Formula; Symmetry; System; Method; Remark; Result
La0.35Si0.33Al0.32OxNy glass (N/(N+O) = 0.35); -; -; an ML model of a learned potential; -; density 4.38 g/cm^3
V3Si on β-Ga2O3(100); -; -; ML-r²SCAN; -; interface energy -0.08 J/m2
SnHg2Se4; I-4; -; ML-r2SCAN+rVV10; -; mean κ_lat at 300 K with no phonon–isotope scattering (r2SCAN phonon BTE) 1.01 W m-1 K-1
CaZn2S3; Fdd2; (100) surface; ML-r²SCAN; -; IP 5.85 eV
Sc2LiTlTe4; P-3m1; -; ML-r2SCAN+rVV10; -; estimated VBM–CBM gap 0.50 eV
Ti3Tc on amorphous HfO2; -; -; ML-r²SCAN; a learned potential made the glass; unrelaxed interfacial separation energy per unit area 3.75 J/m2
P4/nmm TaMoN(001) on F-43m AlSb(110); -; -; ML-r2SCAN+rVV10; this method failed a lab check; work of separation per unit area 1.01 J/m2
Al4HgO7; C2/c; -; ML-GW (G₀W₀@r2SCAN); -; estimated VBM–CBM gap 4.87 eV
SiAs in bilayer form; -; -; ML-r2SCAN+rVV10; this method failed a lab check; separation energy per unit area 0.257 J/m2
SnTi8(103); I4/mmm; -; ML-r2SCAN+rVV10; -; work function φ 3.81 eV
CuBS2 (110) (I-42d) with a ZnCr2O4 (111) (Fd-3m) overlayer; -; -; ML-r2SCAN+rVV10; this method failed a lab check; work of separation per unit area 0.93 J/m2
LaNdFeO4; Pnma; -; ML-r²SCAN; without LO-TO splitting; highest-frequency Γ mode without LO–TO splitting 602 cm⁻¹
amorphous Ge46Zn44In10 oxide; -; -; ML-r2SCAN+rVV10; a learned potential made the glass; E_form -1.69 eV/atom
Zn0.63Si0.24W0.13O1.5 glass; -; -; ML-r2SCAN with HSE06's shift; "a learned potential made the glass; this method failed a lab check"; estimated Tauc gap 4.04 eV
Pt5CeSb; R-3; -; ML-r²SCAN; -; plasma energy ħω_p 2.23 eV
Si0.81Sc0.19O1.905 glass; -; -; an ML model of a learned potential; -; density 2.38 g/cm^3
Ta0.65W0.28Zr0.07O2.605 glass; -; -; ML-r2SCAN+rVV10; a learned potential made the glass; Young's modulus 69 GPa
KRhIO6; P312; Cl on O's site, in the growth that favours it most; ML-r2SCAN with HSE06 band edges; further charges may be stable; formation energy ΔEf with the Fermi level at the center of the bandgap 1.89 eV
ordered Rb2Se0.5S0.5; P4/mmm; -; ML-r2SCAN+rVV10; -; ΔHf -1.26 eV/atom
Hf8Rh2O; C2/m; -; ML-r²SCAN; -; estimated VBM–CBM gap 0.00 eV
ScAgBaSe2S; P-1; -; ML-HSE06; -; estimated VBM–CBM gap 1.75 eV
Zn2CdGeSe2S2; C2; S on Se's site, in the growth that favours it most; ML-r2SCAN with HSE06 band edges; further charges may be stable; formation energy ΔEf with the Fermi level at the center of the bandgap -0.04 eV
Cu12H14CoN4O6; P-1; -; ML-r2SCAN+rVV10; -; B0 41.3 GPa
SrSn12Tc10Bi2; P4/mmm; -; ML-r²SCAN; -; B0 101 GPa